These calculated values have been blurred a little, so none is exact

{"formula": "wurtzite GaN", "case": "C_Ga-O_N complex", "xc": "approximate HSE06", "neutral binding energy [eV]": 1.11}
{"formula": "monoclinic ZrO2", "sg": "P21/c", "case": "complex of a Mg_Zr substitution and a Si_Zr substitution", "xc": "approximate HSE06", "complex binding energy, Mg_Zr(-2) + Si_Zr(0) → Mg_Zr–Si_Zr(-2) [eV]": 0.1}
{"formula": "polar orthorhombic HfO2", "case": "fluorine at an oxygen site beside an aluminum atom occupying a hafnium site", "xc": "approximate HSE06", "binding energy of the neutral pair [eV]": 5.89}
{"formula": "Si2N2O", "sg": "Cmc21", "case": "oxygen on the nitrogen site beside oxygen on the nitrogen site", "xc": "approximate HSE06", "remark": "the host may rearrange around O_N–O_N(0)", "transition level for +2/0 relative to the VBM [eV]": 2.79}
{"formula": "α-quartz SiO2", "case": "sulfur substituting for oxygen beside substitutional sulfur on the oxygen sublattice", "xc": "approximate HSE06", "remark": "at or just beyond a band edge in HSE06", "0/-1 ionization level above the VBM [eV]": 8.02}
{"formula": "α-Al2O3", "case": "La substituting for Al with Zr occupying one Al site as its nearest neighbour", "xc": "approximate HSE06", "fixed-charge binding energy (q = +2) [eV]": -0.07}
{"formula": "silicon", "case": "interstitial Mn with Ga on the Si sublattice as its nearest neighbour", "xc": "approximate HSE06", "thermodynamic +1/0 level above the valence band [eV]": 1.02}
{"formula": "4H-SiC", "case": "magnesium atom occupying a silicon site next to a V_C vacancy", "xc": "approximate HSE06", "transition level above valence band (0/-1) [eV]": 2.27}
{"formula": "HfZrO4", "sg": "Pc", "case": "Ta_Hf-V_O complex, an ordered alloy", "xc": "approximate HSE06", "depth of the 0/-1 level below the CBM [eV]": 0.63}
{"formula": "β-Ga2O3", "case": "vacant Ga site adjacent to one S atom in place of a host O atom", "xc": "approximate HSE06", "remark": "S_O–v_Ga can rearrange into a lower defect; v_Ga can rearrange into a lower defect", "E_B (neutral) [eV]": 4.38}
{"formula": "Ge", "case": "Ge-site N with an adjacent Ge vacancy with charge -1, diamond-cubic", "xc": "approximate r2SCAN", "remark": "At the lowest form or the saddle a carrier is only weakly bound, and spreads over much of the supercell", "rate-limiting migration barrier (in all three dimensions) [eV]": 2.47}
{"formula": "TiO2", "case": "Cl on the O site paired with a O vacancy with charge +3, rutile", "xc": "approximate HSE06", "energy barrier for diffusion (excluding formation) (in all three dimensions) [eV]": 1.74}
{"formula": "quartz-type GeO2", "case": "first-neighbour pair formed by substitutional Hf on the Ge site and Si occupying one Ge site", "xc": "approximate HSE06", "E(+1/0) − E_VBM [eV]": 0.24}
{"formula": "β-Si3N4", "sg": "P63/m", "case": "nearest-neighbor pair of a V_N vacancy and O on the N site", "xc": "approximate HSE06", "transition level above valence band (+2/0) [eV]": 2.07}